Estimates for ideal, clean interfaces

Calculations on Fd-3m YIr2(110) on Cc Ga2Se3(010) with ML-estimated r2SCAN+rVV10 (remark: this method failed a lab check: work of separation) yield a work per unit area to separate the interface into two free surfaces of 2.32 J m-2. With ML-estimated r2SCAN+rVV10, we obtain for Nb2Se (001) (C2/m) deposited on Co2AlSi2 (11-20) (P-3m1) a work per unit area to separate the interface into two free surfaces of 1.66 J m-2. Calculations on P-31c Ti3O(0001) on R-3m B(10-11) with ML-estimated r2SCAN+rVV10 (remark: this method failed a lab check: work of separation) yield a work per unit area to separate the interface into two free surfaces of 5.59 J m-2. With ML-estimated r2SCAN+rVV10, we obtain for FeRh (110) (Pm-3m) deposited on TiSi2 (001) (Fddd) a work per unit area to separate the interface into two free surfaces of 3.72 J m-2. Calculations on Cmme Pb2OClF(010) on Fd-3m Ge(110) with ML-estimated r2SCAN+rVV10 yield a work per unit area to separate the interface into two free surfaces of 0.63 J m-2. Calculations on NdS (100) (Fm-3m) deposited on RbCaF3 (100) (Pm-3m) with ML-estimated r2SCAN+rVV10 (remark: this method failed a lab check: work of separation) yield a work per unit area to separate the interface into two free surfaces of 0.69 J m-2. Calculations on Fe (100) (Im-3m) deposited on Be (0001) (P63/mmc) with ML-estimated r2SCAN+rVV10 yield a work per unit area to separate the interface into two free surfaces of 4.17 J m-2. Calculations on TmTl (111) (Pm-3m) deposited on CoSn2 (100) (I4/mcm) with ML-estimated r2SCAN+rVV10 yield a work per unit area to separate the interface into two free surfaces of 2.11 J m-2. With ML-estimated r2SCAN+rVV10, we obtain for Mg (0001) (P63/mmc) deposited on Zr2Ni (211) (I4/mcm) a work per unit area to separate the interface into two free surfaces of 2.22 J m-2. With ML-estimated r2SCAN+rVV10, we obtain for P4/mmm Ba2Nb5O9(001) on P213 ZrOS(110) (remark: this method failed a lab check: work of separation) a work per unit area to separate the interface into two free surfaces of 1.17 J m-2. With ML-estimated r2SCAN+rVV10, we obtain for ZnIn2Se4 (100) (I-4) deposited on K2MgH4 (001) (I4/mmm) a work per unit area to separate the interface into two free surfaces of 0.2 J m-2. Calculations on Sr3V2O8 (0001) (R-3m) deposited on YOF (0001) (R-3m) with ML-estimated r2SCAN+rVV10 yield a work per unit area to separate the interface into two free surfaces of 0.42 J m-2. Calculations on Pt2B (0001) (P63/mmc) deposited on WB2 (0001) (P63/mmc) with ML-estimated r2SCAN+rVV10 yield a work per unit area to separate the interface into two free surfaces of 5.92 J m-2. With ML-estimated r2SCAN+rVV10, we obtain for NbRu (101) (P4/mmm) deposited on NaF (100) (Fm-3m) (remark: this method failed a lab check: work of separation) a work per unit area to separate the interface into two free surfaces of 0.73 J m-2. Calculations on HoTl (110) (Pm-3m) deposited on BaF2 (111) (Fm-3m) with ML-estimated r2SCAN+rVV10 (remark: this method failed a lab check: work of separation) yield a work per unit area to separate the interface into two free surfaces of 0.8 J m-2. Calculations on Ni2Si (100) (Pnma) deposited on RbAlF4 (001) (P4/mbm) with ML-estimated r2SCAN+rVV10 (remark: this method failed a lab check: work of separation) yield a work per unit area to separate the interface into two free surfaces of 0.26 J m-2.